Within ML-r²SCAN+rVV10, cubic BN(110)/tetragonal Sr₂TiO₄(001) is found to have an interface dipole Δ of 3.03 eV. Within ML-r²SCAN, Sc₂Mg₆C₃ in P6̄2m is found to have a volume-normalized absorption cross section of a small nanosphere in water (700–1350 nm) of 6.42 μm²/μm³. Within ML-r²SCAN+rVV10 with HSE06 band edges, Ba on Au's site in Au3NbTe4 in P-43m (in the growth that favours it most) (remark: further charges may be stable) is found to have an E_form at the VBM (q = 0) of 2.81 eV. Nd₂Mg₈Bi₉Sb₉O₄₇ in Pmn2₁ was studied in ML-HSE, where its real part of the refractive index equals 2.06.